Calculated results with some random noise added

compound  system  theory  result
C-type yttrium sesquioxide  oxygen–oxygen complex (O<sub>i</sub>–O<sub>i</sub>)  approximate HSE  (2-/0) charge transition level above the VBM 2.39 eV
zinc-blende gallium monoarsenide  vacancy–beryllium complex (v<sub>As</sub>–Be<sub>Ga</sub>)  approximate HSE  (0/2+) charge transition level above the VBM -0.01 eV